* LaBiAsCl<sub>3</sub> (space group P-3, #147): ML-DFT-HSE06 estimated band gap with spin-orbit coupling 1.06 eV
* Ca(TiO)<sub>2</sub>(PO<sub>4</sub>)<sub>2</sub> (space group Fdd2, #43): ML-r²SCAN+U electron density of states mass 7.4 m_e
* Cr<sub>10</sub>In<sub>3</sub>Bi<sub>3</sub> (space group P-62m, #189): ML-DFT-r2SCAN hydrostatic bulk modulus 56 GPa
* Si8Sn3Te4S (space group R-3m): ML-r²SCAN+rVV10 lowest plasmon 16.8 eV
* Ta3GaAg2Ru (space group P2/m): ML-DFT-r2SCAN permittivity at 633 nm (ε2) 26.5
* Ti9Mn5P12Ru10 (space group Pmm2): ML-DFT-r2SCAN mean sound speed 4.32 km/s
* MgPuSn<sub>2</sub>O<sub>8</sub> (space group Cmmm, #65): ML-r²SCAN+U distance to the next conduction band of its spin 0.12 eV
* SrThHg<sub>3</sub>Pd (space group F-43m, #216): ML-DFT-r2SCAN volume 25.5 Å³ per atom
* FeGe<sub>3</sub>C<sub>4</sub>N<sub>10</sub> (space group P-1, #2): ML-r²SCAN and HSE06 strongest infrared line 2328 cm-1
* Nb<sub>2</sub>MoFe<sub>3</sub> (space group R-3m, #166): ML-DFT-r2SCAN bulk over shear modulus 2.27
* niobium(110) on a N-terminated tantalum nitride (10−12) (tungsten carbide type) substrate: ML-r²SCAN+rVV10 spacing 1.29 Å
* Tl<sub>2</sub>CaNpS<sub>4</sub> (space group P2/m, #10): ML-r²SCAN+rVV10 shifted to the HSE06 gap refractive index at 589 nm (along c) 2.80